## TiVPdP (P-3m1)
ML-DFT-r2SCAN results
universal anisotropy index: 0.8

## LiSn2Te3 (R-3m)
ML-r²SCAN+rVV10 results
universal anisotropy index: 0.9

## Mo2(PO4)3 (R-3c)
ML-r²SCAN+U results
universal anisotropy index: 0.9

## Mg3Sb2As (I4/mmm)
ML-r²SCAN+rVV10 results
universal anisotropy index: 1.0

## La2Rh3PdIn2 (P3m1)
ML-DFT-r2SCAN results
universal anisotropy index: 0.21

## Pd2Ag4Cu3 (Cmmm)
ML-DFT-r2SCAN results
universal anisotropy index: 1.8

## Co2CuNi7Mo (Pbcn)
ML-DFT-r2SCAN results
universal anisotropy index: 0.8

## MnZr9In2 (P4/mmm)
ML-DFT-r2SCAN results
universal anisotropy index: 0.5

## Sc2V3Zn3Cr9Pt2 (P2)
ML-DFT-r2SCAN results
universal anisotropy index: 0.17

## Y3UBi7Sb3 (P2)
ML-r²SCAN+rVV10 results
universal anisotropy index: 0.6

## Sr2Ge3O8 (Pba2)
ML-DFT-r2SCAN results
universal anisotropy index: 0.7

## BaTaPaO6 (P-31c)
ML-DFT-r2SCAN results
universal anisotropy index: 1.8

## C6H6NO8TlS (P-1)
ML-r²SCAN+rVV10 results
universal anisotropy index: 5

## Y2ScGe2 (Immm)
ML-DFT-r2SCAN results
universal anisotropy index: 0.3

## Ni3PdAl4 (I4/mmm)
ML-DFT-r2SCAN results
universal anisotropy index: 1.9

## SrAs5OsSe7 (C2)
ML-r²SCAN+rVV10 results
universal anisotropy index: 2.6

## LiPrMo2O8 (P-1)
ML-DFT-r2SCAN results
universal anisotropy index: 1.2

## YGaSe3 (Cmc21)
ML-r²SCAN+rVV10 results
universal anisotropy index: 3

## Ag3Bi3BN8 (R-3m)
ML-DFT-r2SCAN results
universal anisotropy index: 3

## Ni3RhGa4 (I4/mmm)
ML-DFT-r2SCAN results
universal anisotropy index: 3

## Co3HfZr (R-3m)
ML-DFT-r2SCAN results
universal anisotropy index: 0.4

## Mn2NbC (Pmmm)
ML-DFT-r2SCAN results
universal anisotropy index: 0.5

## Ta2Ni21B6 (Fm-3m)
ML-DFT-r2SCAN results
universal anisotropy index: 0.03

## BaSrIr4 (R-3m)
ML-DFT-r2SCAN results
universal anisotropy index: 0.5

## AgNbSe3 (Cmcm)
ML-DFT-r2SCAN results
universal anisotropy index: 2.3

## Pa5Sn2Sb (I4/mcm)
ML-DFT-r2SCAN results
universal anisotropy index: 0.3

## Ti3Mn2Co (P4/mmm)
ML-DFT-r2SCAN results
universal anisotropy index: 0.3

## YHo2Po3Cl3O9 (Pnma)
ML-DFT-r2SCAN results
universal anisotropy index: 0.8

## Mg6Ru5Rh (Immm)
ML-DFT-r2SCAN results
universal anisotropy index: 0.7

## ordered BaTe0.5S0.5 (R-3m)
ML-r²SCAN+rVV10 results
universal anisotropy index: 1.2

## K2TaPN4 (I-4)
ML-DFT-r2SCAN results
universal anisotropy index: 1.1

## LaDy3Al6CoIr (I-42m)
ML-DFT-r2SCAN results
universal anisotropy index: 0.27